ML estimates for materials that may not exist (not first-principles results)

When amorphous Ir74Sr15La11 oxide is calculated with ML-DFT (r2SCAN) (remark: a learned potential made the glass), the formation energy is -2.00 eV/atom. We ran ML-DFT (r2SCAN) on Y as a dilute alloying solute in fcc Ga and found that its heat of solution from its element is -1.38 eV. We ran ML-r²SCAN+rVV10 on amorphous Zr48Ti45Hf7 oxide (remark: a learned potential made the glass) and found that its Young's modulus is 133 GPa. We ran ML-r²SCAN+U on EuNdO6Ti2 (Imm2) and found that its formation energy is -3.54 eV/atom. When Zr–P glass (48 at.% Zr and 52 at.% P) is calculated with ML-DFT (r2SCAN) (remark: a learned potential made the glass; the modulus is about 15% above a fully relaxed glass's), the Young's modulus is 129 GPa. We ran ML-DFT (r2SCAN) on the (001) surface of Ca2OSe (Pmmn) and found that its surface energy is 0.43 J/m2. When CoF6MgSn (P2_1/m) is calculated with ML-r²SCAN+U, the shear modulus is 26.7 GPa. We ran ML-r²SCAN with HSE06's shift on ZnLuON glass (27.7 at.% Zn, 19.2 at.% Lu, 46.2 at.% O and 6.9 at.% N) (remark: a learned potential made the glass; this method failed a lab check) and found that its predicted Tauc gap is 2.86 eV.